Values estimated by a neural network for real and hypothetical materials (not simulated directly)

crystal  symmetry  functional  bulk modulus [GPa]
In2RhW  Fm-3m, no. 225  ML-r2SCAN  168